Every entry in this file is a machine-learned estimate of what the listed functional would return, not a calculated or measured result. Some random noise has been added.

For vanadium at an interstitial site at the HfGe (FeB type)/Si (111) interface (remark: an idealized interface), the interfacial dopant segregation energy at the estimated r2SCAN meta-GGA level of theory is -2.9 eV.
If you need the dopant segregation energy (best interface site relative to the semiconductor interior, negative if the interface is preferred) for Er$_{2}$Pt on SiGe (110) with B at an interstitial site at the interface (remark: an idealized interface), estimated r2SCAN meta-GGA gives -3.1 eV.
Our estimated r2SCAN meta-GGA estimate of the interface segregation energy (referenced to the dopant inside the semiconductor, negative if the best interface site attracts it) for In occupying one Si site at the interface of Si (001) with an overlayer of PtGe$_{2}$ (remark: an idealized interface) is -1.12 eV.
Note on PdIn (CsCl type) on SiGe (001) with a substitutional Sn atom at the interface (remark: an idealized interface): segregation energy per atom (most stable interface position minus a position inside the semiconductor) with estimated r2SCAN meta-GGA is -0.6 eV.
Applied to interstitial Cr at the Ag (fcc)/Si (110) interface (remark: an idealized interface), estimated r2SCAN meta-GGA gives the bulk-to-interface transfer energy (dopant energy at the best interface site minus that in the semiconductor) as -0.96 eV.
Density functional theory with estimated r2SCAN meta-GGA puts the segregation energy (energy change on moving the dopant from inside the semiconductor to its most stable interface site) for the Ti interstitial at the interface of BaGe$_{6}$ (relaxed from COD 4341768) on Si (110) (remark: an idealized interface) at -0.9 eV.
What does estimated r2SCAN meta-GGA give for the segregation energy per atom (most stable interface position minus a position inside the semiconductor) of a substitutional P atom placed at the CaGe-on-Ge (001) interface (remark: an idealized interface)? -1.5 eV.
Estimated r2SCAN meta-GGA interfacial segregation energy (energy at the preferred interface site, taking the semiconductor interior as zero) for Mg on the Si sublattice at an interface site in the ErSi/SiGe (001) stack (remark: an idealized interface): about -2.0 eV.
Entry for an interface between V$_{3}$Ge and Si (001) containing interstitial Li (remark: an idealized interface): estimated r2SCAN meta-GGA segregation energy (final minus initial energy as the dopant leaves the semiconductor interior for the best interface site) = -0.3 eV.
The estimated r2SCAN meta-GGA functional places the segregation energy per atom (most stable interface position minus a position inside the semiconductor) for the Cu_i defect at the buried interface of Ti$_{3}$Sb-covered Si (001) (remark: an idealized interface) at about -1.76 eV.
System: Ga on the Ge sublattice at the interface that Ge (110) forms with V$_{3}$Ge (remark: an idealized interface); functional: estimated r2SCAN meta-GGA; bulk-to-interface segregation energy: -0.4 eV.
The estimated r2SCAN meta-GGA value of the segregation energy (minimum dopant energy over interface sites minus its energy within the semiconductor) for P occupying one Si site at the junction of Yb$_{3}$Ge$_{5}$ and Si (111) (remark: an idealized interface) is -0.75 eV.
